Calculated results with some random noise added

When F on O's site next to interstitial H in HfZrO4 [Pc] (an ordered alloy) is calculated with approximate HSE, the transition level above valence band (0/-2) is 5.01 eV.
We ran approximate HSE on the vacancy–O complex (V_P–O_P) in zinc-blende InP [No. 216] (remark: the host may rearrange around O_P–v_P(+2); the host may rearrange around O_P–v_P(0)) and found that its transition level above valence band (+2/0) is 1.02 eV.